Surrogate-model predictions

1. wurtzite AlN, nearest-neighbour pair of Ti at a site normally held by Al and one O atom in an interstitial position: ML-HSE06 binding energy with pair and constituents neutral 1.2 eV